{"compound": "P63/mmc PtSn(10-10) on R-3m Th3N4(0001), fit 2", "method": "ML-r2SCAN+rVV10", "remark": "this method failed a lab check", "work of separation per unit area [J m⁻²]": 1.06}
{"compound": "interface of strontium stannate with KTa0.5Nb0.5O3 on a (001) CaSn0.25Ti0.75O3 substrate", "method": "an ML model of a dielectric-dependent hybrid+SOC", "remark": "this method failed a lab check", "valence band lineup (SrSnO3 measured from KTa0.5Nb0.5O3) [eV]": -0.48}
{"compound": "Y5Ge3", "space_group": "P63/mcm", "system": "neutral Y vacancy, Y-rich", "method": "ML-r2SCAN", "formation energy E_f [eV]": 2.19}
{"compound": "Fm-3m KF(100) on Pbcn CaNb2O6(010)", "method": "ML-r2SCAN+rVV10 with HSE06 band edges", "valence band lineup (KF measured from CaNb2O6) [eV]": -1.75}
{"compound": "amorphous Te61Si21Ta10Al8 oxide", "method": "ML-r2SCAN+rVV10", "remark": "a learned potential made the glass", "formation energy per atom [eV atom⁻¹]": -1.83}
{"compound": "amorphous Si33Se27S40", "method": "ML-r2SCAN+D3", "remark": "a learned potential made the glass", "formation energy per atom [eV atom⁻¹]": -0.51}
{"compound": "Ti3Mo13", "space_group": "Amm2, No. 38", "system": "(122)-oriented surface", "method": "ML-r2SCAN", "γ_surf [J m⁻²]": 3.11}
{"compound": "film of aluminum (100) [Fm-3m] on Ca4Sb2O (001) [I4/mmm]", "method": "ML-r2SCAN+rVV10 with HSE06 band edges", "remark": "this method failed a lab check", "barrier height ΦBn [eV]": 0.64}